Estimates from a network trained on simulations for possibly hypothetical materials (not simulated directly):

compound & space group & case & theory & remark & result \\
\hline
ordered Mg$_{0.4}$Cd$_{0.2}$Zn$_{0.4}$Te & I$\bar{4}$m2 & substitutional In impurity at the Cd site (In$_{Cd}$), at the allowed chemical potentials that minimize its formation energy & ML-r²SCAN+rVV10 with HSE06 band edges & further charges may be stable & defect formation energy with E$_F$ halfway between the VBM and CBM 0.22 eV \\
tetragonal MoO$_2$ (101)/rhombohedral YOF (0001) interface & - & - & ML-r²SCAN+rVV10 with HSE06 band edges & this method failed a lab check & n-type SBH 2.49 eV \\
monolayer SnSe2 on Fe(100) & - & - & ML-r²SCAN+rVV10 with HSE06 band edges & this method failed a lab check & n-type SBH 0.29 eV \\
ordered In$_{1.5}$Ga$_{0.5}$O$_3$ & Ia$\bar{3}$ & H at an interstitial site (H$_{i}$) & an ML model of the study of a defect (r²SCAN, against HSE06's band edges) & further charges may be stable & defect formation energy at mid-gap under the most favorable growth conditions -0.36 eV \\
Sr$_5$Nb$_2$O$_{10}$ & Cmc2$_1$ & - & ML-r2SCAN & - & conduction-band effective mass 1.51 m₀ \\
Mg$_3$Ni$_6$Bi$_5$ & I$\bar{4}$3d & - & ML-r2SCAN & - & predicted band gap 0.00 eV \\
Ta (110) on top of corundum-type Ga$_2$O$_3$ (0001) & - & - & ML-r²SCAN+rVV10 with HSE06 band edges & - & n-type SBH 0.61 eV \\
ThNCl homobilayer & - & - & ML-r²SCAN+rVV10 & this method failed a lab check & work of adhesion 0.422 J/m^2 \\
Sr$_2$BiScO$_6$ & P$\bar{1}$ & missing O atom (v$_{O}$), at the allowed chemical potentials that minimize its formation energy & ML-r²SCAN with HSE06 band edges & further charges may be stable & defect formation energy with E$_F$ halfway between the VBM and CBM 0.98 eV \\
CdCrIrO6 & P42nm & - & ML-r2SCAN & without LO-TO splitting & highest phonon wavenumber at q = 0 (without LO–TO splitting) 736 cm-1 \\
Mn$_2$Si$_2$Ni$_{18}$PoO$_{26}$ & C2/c & T = 300 K & ML-r²SCAN+U & - & lattice thermal conductivity without isotope scattering 7.4 W/m·K \\
Pb6LaO7Br & C2/m & - & ML-r²SCAN+rVV10 & - & hole effective mass m$_h$* 2.20 m₀ \\
1L WS$_2$ on a Rh (100) electrode & - & - & ML-r²SCAN+rVV10 with HSE06 band edges & this method failed a lab check & n-type SBH 0.96 eV \\
Ca3Y9Al18WSiO48 & P1 & - & ML-r²SCAN+U & - & bulk modulus B$_0$ 193 GPa \\
Li in Al at 400 K & - & - & ML-r2SCAN & - & intergranular segregation free energy -0.24 eV \\
C$_4$H$_{10}$ClNO$_3$ & P2$_1$ & - & ML-r²SCAN+rVV10 & - & bulk modulus B$_0$ 17.3 GPa \\
tin zinc gallium oxide glass (Sn$_{0.48}$Zn$_{0.44}$Ga$_{0.08}$O$_{1.52}$) & - & - & ML-r²SCAN+rVV10 & a learned potential made the glass & formation energy relative to the pure elements -1.71 eV atom⁻¹ \\
Ag$_2$GaCoO$_4$ & P$\bar{3}$m1 & T = 300 K & ML-r2SCAN & - & lattice thermal conductivity without isotope scattering 39 W/m·K \\
Ba2V12Cr3AgC13 & C2/m & - & ML-r2SCAN & - & ΔH$_f$ -0.37 eV atom⁻¹ \\
PdAg$_3$Zn$_4$(011) & Pmna & - & ML-RPBE & - & ΔE_O (RPBE) 0.73 eV \\
CaMg$_2$Ti$_2$O$_7$ & Cmc2$_1$ & - & ML-HSE06 & - & predicted band gap 4.08 eV \\
crystalline Ti$_3$FeC$_4$/a-ZrO$_2$, with 4.5 interfacial O atoms per nm² & - & - & ML-r2SCAN & a learned potential made the glass; this method failed a lab check & effective work function (EWF) 3.72 eV \\
B2 TiTc (110)/tetragonal BaCu$_2$O$_2$ (100) interface & - & - & ML-r²SCAN+rVV10 with HSE06 band edges & this method failed a lab check & n-type SBH 0.54 eV \\
SrSi$_2$SeS & R3m & - & ML-r2SCAN & - & shear modulus 27.3 GPa \\